Approximate values: calculated results with some random noise added.

Next is crystalline TiV on amorphous ZrO2 (remark: a learned potential made the glass), where approximate DFT (r2SCAN) puts the ideal work of separation with unrelaxed surfaces at 4.87 J/m^2.
For In(101)/1L-MoSSe (S side down), approximate r2SCAN+rVV10 gives the work of separation without relaxation as 0.61 J/m^2.
Approximate DFT (r2SCAN) ideal work of separation with unrelaxed surfaces for Ga3Co on amorphous HfO2 (remark: a learned potential made the glass): 0.6 J/m^2.
Question: For the interface between crystalline Pt3Ta and a-Al2O3, interfacial oxygen 7 nm⁻² (remark: a learned potential made the glass), what is the ideal work of separation with unrelaxed surfaces in approximate DFT (r2SCAN)? Answer: about 1.66 J/m^2.
System: the interface between crystalline Ta3TiN4 and a-Al2O3 (remark: a learned potential made the glass); functional: approximate DFT (r2SCAN); ideal work of separation with unrelaxed surfaces: about 0.9 J/m^2.
